Approximate values: calculated results with some random noise added.

For the binding energy (positive if they attract) (Fermi level at the conduction band's bottom) for a pair made of a Cd monovacancy and a Cd monovacancy in cubic cadmium telluride (remark: v_Cd–v_Cd can rearrange into a lower defect), the approximate HSE06 value is about -0.99 eV.
The binding energy (positive if they attract) (In_Zn(+1) + v_Se(0) + 2 e⁻ → In_Zn–v_Se(-1)) obtained with approximate HSE06 for a pair made of a Se monovacancy and In on the Zn site in zinc blende ZnSe is 1.88 eV.
The approximate r²SCAN prediction for the binding energy (positive if they attract) (In_Ga(0) + Li_Ga(-1) → In_Ga–Li_Ga(-1)) of a pair made of Li on the Ga site and In on the Ga site in monoclinic gallium(III) oxide is about 0.0 eV.
For the binding energy (positive if they attract) (Nb_Hf(-1) + O_i(-2) → Nb_Hf–O_i(-3)) for a pair made of the O self-interstitial and Nb on the Hf site in monoclinic hafnia (P2₁/c, No. 14) (remark: the host may rearrange around Nb_Hf–O_i(-3)), the approximate HSE06 value is about -0.09 eV.
System: a pair made of a Sc monovacancy and F on the O site in cubic scandia (Ia3̄, No. 206) (remark: the host may rearrange around F_O–v_Sc(+1)); functional: approximate HSE06; binding energy (positive if they attract) (F_O(+1) + v_Sc(0) → F_O–v_Sc(+1)): 0.79 eV.
If approximate HSE06 is used for a pair made of Sc on the Ga site and Fe on the Ga site in wurtzite gallium nitride, the resulting binding energy (positive if they attract) (Fe_Ga(-1) + Sc_Ga(0) → Fe_Ga–Sc_Ga(-1)) is -0.3 eV.
The predicted binding energy (positive if they attract) (Al_Si(+1) + Ge_Si(0) → Al_Si–Ge_Si(+1)) for Al on Si's site next to Ge on Si's site in alpha-quartz SiO2 (P3221), using approximate r²SCAN, is about -0.10 eV.
In the approximate HSE06 description of a pair made of Ti on the Hf site and Sr on the Hf site in HZO (Pc, No. 7, ordered alloy phase) (remark: the host may rearrange around Sr_Hf–Ti_Hf(+1); a lower state of Sr_Hf–Ti_Hf(+1) may be missing; the host may rearrange around Sr_Hf(+1)), the binding energy (positive if they attract) (Sr_Hf(+1) + Ti_Hf(0) → Sr_Hf–Ti_Hf(+1)) is about 0.70 eV.
According to approximate HSE06, the binding energy (positive if they attract) (Fermi level at the valence band's top) for a pair made of vanadium on the Si site and S on the C site in 4H-silicon carbide (P6₃mc, No. 186) equals about -0.3 eV.
Method: approximate PBE0; property: binding energy (positive if they attract) (C_N(0) + O_N(+1) → C_N–O_N(+1)); structure: C on N's site next to O on N's site in BN (F-43m); value: -0.25 eV.
With exchange and correlation described by approximate HSE06, the binding energy (positive if they attract) (B_C(-1) + Ge_C(0) → B_C–Ge_C(-1)) for a pair made of Ge at a substitutional site and B at a substitutional site in diamond (carbon) is about -0.74 eV.
Going by approximate HSE06, the binding energy (positive if they attract) (C_Si(0) + C_Si(0) → C_Si–C_Si(0)) for C on Si's site next to C on Si's site in α-quartz SiO2 (P3221) (remark: C_Si–C_Si(0) may not be converged) should be about 0.05 eV.
In the approximate r²SCAN description of a pair made of Se at a substitutional site and B at a substitutional site in diamond cubic silicon (Fd3̄m, No. 227), the binding energy (positive if they attract) (B_Si(-1) + Se_Si(+2) → B_Si–Se_Si(+1)) is about 0.1 eV.
The predicted binding energy (positive if they attract) (Ge_Si(0) + In_Si(-1) → Ge_Si–In_Si(-1)) for Ge on Si's site next to In on Si's site in diamond cubic Si (Fd-3m), using approximate r²SCAN, is about 0.01 eV.
